At room temperature, TlKTe2 has an ML-estimated lattice thermal conductivity of 0.311 W/m·K. At room temperature, Hf6FeAs2 has an ML-estimated lattice thermal conductivity of 28.1 W/m·K.